Properties predicted by machine learning (not first-principles results)

Q: What does ML-r2SCAN+rVV10 give for GeAsSe (C2/m) (at 300 K)?
A: The κ<sub>lat</sub> without phonon-isotope scattering is 7.6 W m⁻¹ K⁻¹.

Task: estimate the ML-r2SCAN+U result for YMo<sub>16</sub>O<sub>44</sub> (P1) (temp. 300 K).
Answer: κ<sub>lat</sub> without phonon-isotope scattering 2.36 W m⁻¹ K⁻¹

Task: estimate the ML-r2SCAN result for Cs3AuSn4 (Pmmn) (at 300 K).
Answer: κ<sub>lat</sub> without phonon-isotope scattering 0.40 W m⁻¹ K⁻¹

Task: estimate the ML-r2SCAN+rVV10 result for VTcN<sub>4</sub>H<sub>4</sub> (Pmma) (temp. 300 K).
Answer: κ<sub>lat</sub> without phonon-isotope scattering 29.5 W m⁻¹ K⁻¹